Properties predicted by machine learning for real and hypothetical materials

Crystal	Symmetry	Theory	net spin moment [μ_B/atom]
PdGaAl2	Pnma, no. 62	ML-r2SCAN	0.000